amorphous Si75Zr25 oxynitride with 52% N; ML-r²SCAN (remark: a learned potential made the glass); static relative permittivity εr: 10.4
amorphous Si57B35Mg8 oxide; ML-r²SCAN (remark: a learned potential made the glass); static relative permittivity εr: 4.03